Values estimated by a neural network (not calculations).

We ran ML-r²SCAN on C in Mo at 800 K and found that its Gibbs free energy of grain boundary segregation is -2.2 eV.
When the Sn impurity in Ag at T = 450 K is calculated with ML-r²SCAN, the Gibbs free energy of grain boundary segregation is -0.2 eV.